Estimates, from a fitted model

Columns: ML-estimated fundamental band gap [electronvolts]; ML-estimated shear modulus [GPa]; ML-estimated energy of formation [eV/atom]
Sb1.96In0.04Te2Se: 0.39 19 -0.16
TiClO0.258S0.172: 0.67 29 -1.96
Be0.92Zn0.08K2O2: 4.16 19 -2.11
BiAg2F5: 3.50 13 -1.73
KSbMo2O8: 3.08 16 -1.94
Al0.2Ga0.8Sb: 0.93 33 -0.24
BaGe2ZnO6: 4.30 40 -2.27
Li0.08Na0.92AsSe2: 1.73 11 -0.61
NdScS0.04O2.96: 5.35 90 -3.88
BAs3O9: 4.88 38 -1.60
Cu0.5Ag1.5ZnGeS4: 2.30 24 -0.50
HgSc2Se4 (Fd-3m): 1.02 21 -1.41
Ga0.84In0.16Se (P-6m2): 1.93 18 -0.79
NdAgTeO: 2.11 30 -1.96
ScCuSO: 2.53 47 -2.17
Ba0.75Eu0.25LaAlS4: 2.67 27 -2.16